Estimated by a model fitted to DFT

TaB(010)/Ca3GeO(121) interface
functional: ML-predicted r²SCAN+rVV10
remark: this method failed a lab check: work of separation
work of separation: 1.59 J/m²

ZnGeP2(100)/BaO2(001) interface
functional: ML-predicted r²SCAN+rVV10
work of separation: 1.06 J/m²

Er(0001)/Mo2N(001) interface
functional: ML-predicted r²SCAN+rVV10
work of separation: 3.53 J/m²

LaZn(110)/TaMoN(001) interface
functional: ML-predicted r²SCAN+rVV10
work of separation: 1.86 J/m²

MnPd(001)/Cr(100) interface
functional: ML-predicted r²SCAN+rVV10
work of separation: 4.43 J/m²

P21/m Ta2Se3(10-1) on C2/m Ti8Se3(001)
functional: ML-predicted r²SCAN+rVV10
work of separation: 1.53 J/m²

NbAu2(10-10)/tetragonal BaTiO3(100) interface
functional: ML-predicted r²SCAN+rVV10
remark: this method failed a lab check: work of separation
work of separation: 3.27 J/m²

Al3Sc(111)/PbWO4(001) interface
functional: ML-predicted r²SCAN+rVV10
remark: this method failed a lab check: a work of adhesion's change between two substrates
work of separation: 1.09 J/m²